Pb<sub>3</sub>Cu<sub>3</sub>(AsO<sub>4</sub>)<sub>4</sub> (C2/c, no. 15)
functional: ML-r2SCAN+U
formation energy: -1.36 eV atom⁻¹

Cs<sub>18</sub>Mg<sub>3</sub>Sn<sub>6</sub>Pd<sub>3</sub>Au<sub>8</sub> (C222, no. 21), (001) facet
functional: ML-DFT-r2SCAN
meta-GGA (r2SCAN) adsorption energy for *H: -0.13 eV